Machine-learning estimates, not calculations

Immm RbO(011) covered by I4₁md niobium arsenide (103) by surrogate r²SCAN+rVV10 (remark: this method failed a lab check: work of separation) => work of separation 0.53 J/m²